Estimated by a model fitted to DFT

ML-estimated r²SCAN+rVV10 predicts that P-31m Ta2N(0001) on Pm-3m TbHg(111) has a work per unit area to separate the interface into two free surfaces of 3.66 J m-2. ML-estimated r²SCAN+rVV10 predicts that CuZn(110) on SnO2(110) (rutile structure) (remark: this method failed a lab check: a work of adhesion's change between two substrates) has a reversible work per unit area to separate the interface into two free surfaces of 1.63 J m-2. ML-estimated r²SCAN+rVV10 gives a ThSe(100) (Fm-3m)/ThTe(110) (Pm-3m) stack a work per unit area to separate the interface into two free surfaces of 1.15 J m-2. ML-estimated r²SCAN+rVV10 predicts that a LiZnN(110) (F-43m)/Sr3SiO(100) (Pnma) stack has a work per unit area to separate the interface into two free surfaces of 1.26 J m-2. ML-estimated r²SCAN+rVV10 gives a Pm(0001) (P6_3/mmc)/WSe2(0001) (P6_3/mmc) stack (remark: this method failed a lab check: work of separation) a work per unit area to separate the interface into two free surfaces of 1.21 J m-2. ML-estimated r²SCAN+rVV10 gives a V5Si3(101) (I4/mcm)/Nb3S4(10-10) (P6_3/m) stack a work per unit area to separate the interface into two free surfaces of 2.58 J m-2. ML-estimated r²SCAN+rVV10 gives a HgPo(100) (Fm-3m)/RbNdO2(0001) (R-3m) stack (remark: this method failed a lab check: work of separation) a work per unit area to separate the interface into two free surfaces of 0.62 J m-2. ML-estimated r²SCAN+rVV10 gives a B6P(10-11) (R-3m)/LaP(100) (Fm-3m) stack a work per unit area to separate the interface into two free surfaces of 1.59 J m-2. ML-estimated r²SCAN+rVV10 predicts that a TaTe4(100) (P4/mcc)/CdTe(100) (F-43m) stack (remark: this method failed a lab check: work of separation) has a work per unit area to separate the interface into two free surfaces of 0.35 J m-2. ML-estimated r²SCAN+rVV10 gives a PtSi(011) (Pnma)/PaAs(100) (Fm-3m) stack a work per unit area to separate the interface into two free surfaces of 2.03 J m-2. ML-estimated r²SCAN+rVV10 predicts that a MoO2(10-1) (P2_1/c)/CuAl2(110) (I4/mcm) stack has a work per unit area to separate the interface into two free surfaces of 2.58 J m-2. ML-estimated r²SCAN+rVV10 predicts that a BaAg2(011) (Imma)/Na(100) (Im-3m) stack has a work per unit area to separate the interface into two free surfaces of 0.6 J m-2.